ML-HSE06 + SOC predicts that Hg0.125Zn0.875S0.3125Se0.6875/Cd0.5625Zn0.4375S grown on Ge(001) (remark: this method failed a lab check) has a hole barrier from the first layer into the second of 0.6 eV.
ML-HSE06 + SOC predicts that In0.625Ga0.375As0.9375P0.0625/Al0.375In0.625As grown on In0.625Ga0.375As0.375P0.625(001) (remark: this method failed a lab check) has a hole barrier from the first layer into the second of 0.2 eV.
ML-HSE06 + SOC gives InP0.25As0.75/GaSb grown on InP(001) (remark: this method failed a lab check) a hole barrier from the first layer into the second of -0.8 eV.
ML-HSE06 + SOC gives ZnS0.4375Te0.5625/In0.5Ga0.5As0.125P0.875 on In0.625Al0.375As(001) (remark: this method failed a lab check) a hole barrier from the first layer into the second of -0.1 eV.
ML-HSE06 + SOC predicts that In0.9375Al0.0625As0.6875Sb0.3125/In0.25Al0.5625Ga0.1875As0.4375P0.5625 grown on GaSb(110) (remark: this method failed a lab check) has a hole barrier from the first layer into the second of 0.5 eV.
ML-HSE06 + SOC predicts that Al0.1875Ga0.8125N/In0.1875Al0.5625Ga0.25N on AlN(0001) (remark: this method failed a lab check) has a hole barrier from the first layer into the second of 0.0 eV.
ML-HSE06 + SOC predicts that ZnSe/Mg0.875Hg0.125S grown on GaAs(110) (remark: this method failed a lab check) has a hole barrier from the first layer into the second of 1.2 eV.
ML-HSE06 + SOC predicts that Ga0.375Al0.625As/In0.4375Ga0.5625As0.5P0.5 grown on GaAs(001) (remark: this method failed a lab check) has a hole barrier from the first layer into the second of -0.2 eV.